Crystal, Space group, Case, Theory, Remark, Result
amorphous In26Ge13Se61, -, -, ML-r²SCAN with HSE06's shift, a learned potential made the glass; this method failed a lab check, predicted band gap energy by the Tauc method 1.4 eV
monoclinic BeMgP4Si2, No. 5, -, ML-r²SCAN+rVV10, -, bulk modulus 88 GPa
"PtTe(0001) [R-3m]/NaBr(100) [Fm-3m] stack, coincidence cell 2", -, -, ML-r²SCAN+rVV10 with HSE06 band edges, this method failed a lab check, φBn 3.2 eV
ScMn deposited on a-HfO2, -, -, ML-r2SCAN, a learned potential made the glass, rigid work of separation 3.7 J/m^2
1L GaS contacted by Al(100), -, -, ML-r²SCAN+rVV10 with HSE06 band edges, this method failed a lab check, φBn 0.8 eV
TiN(001)/corundum-structured Al2O3(01−12), -, -, ML-r²SCAN+rVV10 with HSE06 band edges, -, φBn 3.3 eV
amorphous Ir89Si11 oxide, -, -, ML-r2SCAN, a learned potential made the glass, εs 13
rhombohedral O9Rh2Sr3, No. 167, Y at the Sr position (Y_Sr), ML-r²SCAN with HSE06 band edges, further charges may be stable, (0/1-) thermodynamic transition level above the valence band edge 2.1 eV
Fm-3m NaBr(100) on Pm-3m CsHgF3(100), -, -, ML-r²SCAN+rVV10, this method failed a lab check, work of separation 0.8 J/m^2
orthorhombic Ba4Cr3F2GaLa2O12, No. 51, -, ML-r²SCAN+U, -, ΔEf -3.1 eV per atom
amorphous 86Al2O3–10Nb2O5–4Ta2O5 (mol%), -, -, ML-r²SCAN+rVV10, a learned potential made the glass, volumetric mass density 3.7 g cm⁻³
Rb7MgIn2GaTe8, I-4, -, ML-r²SCAN+rVV10, -, me* 0.9 mₑ
Ca4Mn2C5N8, C2/m, -, ML-r2SCAN, -, bulk modulus 72 GPa
trigonal F6Li2U, No. 163, -, ML-HSE06, -, predicted VBM–CBM gap 3.5 eV
rhombohedral bismuth, No. 166, manganese dissolved at low concentration, ML-r²SCAN+rVV10, -, solution energy referenced to the solute's elemental chemical potential 1.0 eV
monoclinic CuSnTe3Y, No. 11, -, ML-r²SCAN+rVV10, -, "κL (avg., isotopically pure, 300 K, r2SCAN-BTE) 0.8 W m-1 K-1"
LaVO4(010) [P21/c] grown on SnO2(100) [P42/mnm], -, -, ML-r²SCAN+rVV10, this method failed a lab check, work of separation 1.1 J/m^2
monolayer BiOCl on Tl(10-10), -, -, ML-r²SCAN+rVV10, -, unrelaxed W_sep 0.3 J/m^2
tetragonal Pd2Sn2Zr(1 1 2) slab, No. 129, -, ML-RPBE, -, adsorption energy of atomic hydrogen at the GGA-RPBE level -0.3 eV
orthorhombic CsF2H4N, No. 62, Sr at the Cs position (Sr_Cs), ML-HSE06, further charges may be stable, (1+/0) thermodynamic transition level above the valence band edge 7.7 eV
rhombohedral KLuO8S2, No. 148, "neutral Lu vacancy (V_Lu), Lu-rich", ML-r2SCAN, -, ΔEf 15.7 eV
AgSn3Se6, R3, -, ML-r²SCAN+rVV10, -, predicted VBM–CBM gap 0.0 eV
amorphous Ge15Sb11S63Se11, -, -, an ML model of a learned potential, -, volumetric mass density 3.1 g cm⁻³
"MoNb deposited on a-Al2O3, with 2 interfacial O atoms per nm²", -, -, ML-r2SCAN, a learned potential made the glass; this method failed a lab check, effective work function 4.1 eV